Estimated by a model fitted to DFT

- TaP (001) [I41md] deposited on ZrAl3 (101) [I4/mmm]: surrogate r2SCAN+rVV10 W_sep 4.28 J/m^2
- P63/mmc Cd(0001) on P-3c1 Mg4Ta2O9(0001): surrogate r2SCAN+rVV10 (remark: this method failed a lab check: work of separation) W_sep 0.57 J/m^2
- ErAs (100) [Fm-3m] deposited on SrSnO3 (101) [Pnma]: surrogate r2SCAN+rVV10 (remark: this method failed a lab check: work of separation) W_sep 2.18 J/m^2
- Hf3Te2 (001) [I4/mmm] deposited on Zr3Ge (100) [P42/n]: surrogate r2SCAN+rVV10 W_sep 1.43 J/m^2
- Al (110) [Fm-3m] deposited on Bi2Te2Se (0001) [R-3m]: surrogate r2SCAN+rVV10 (remark: this method failed a lab check: work of separation) W_sep 0.47 J/m^2
- Ca (100) [Fm-3m] deposited on Cs (110) [Im-3m]: surrogate r2SCAN+rVV10 W_sep 0.34 J/m^2
- P6/mmm YB2(11-20) on Cmcm SnSe(111): surrogate r2SCAN+rVV10 (remark: this method failed a lab check: work of separation) W_sep 2.08 J/m^2
- R-3 MgTiO3(01-12) on Pnnm FeP2(010): surrogate r2SCAN+rVV10 W_sep 1.3 J/m^2
- P63/mmc Cd(10-11) on Im-3m Na(111): surrogate r2SCAN+rVV10 W_sep 1.05 J/m^2
- SnO (001) [P4/nmm] deposited on CaWO4 (001) [I41/a]: surrogate r2SCAN+rVV10 W_sep 0.45 J/m^2
- RuSi (110) [P213] deposited on CaF2 (110) [Fm-3m]: surrogate r2SCAN+rVV10 W_sep 0.57 J/m^2
- Be (10-11) [P63/mmc] deposited on HoHg (111) [Pm-3m]: surrogate r2SCAN+rVV10 W_sep 2.35 J/m^2